Neural-network predictions for known or invented materials:

## In13Sb39Te48 glass
ML-r2SCAN results
remark: a learned potential made the glass
static dielectric constant: 40.8

## 91GeO2·9BaO glass
ML-r2SCAN results
remark: a learned potential made the glass
static dielectric constant: 7.31

## 67.5SiO2·17.9B2O3·9.3Al2O3·5.3Nb2O5 glass
ML-r2SCAN results
remark: a learned potential made the glass
static dielectric constant: 4.58

## 79ZnO·21TiO2 glass
ML-r2SCAN results
remark: a learned potential made the glass
static dielectric constant: 16.1

## 63TiO2·19.2Ta2O5·17.8Nb2O5 glass
ML-r2SCAN results
remark: a learned potential made the glass
static dielectric constant: 25.0

## (SnO2)0.895(In2O3)0.105 glass
ML-r2SCAN results
remark: a learned potential made the glass
static dielectric constant: 14.9

## amorphous Si56P28Zr16 oxide
ML-r2SCAN results
remark: a learned potential made the glass
static dielectric constant: 5.38

## Ge20As24Te42Se14 glass
ML-r2SCAN results
remark: a learned potential made the glass
static dielectric constant: 18.6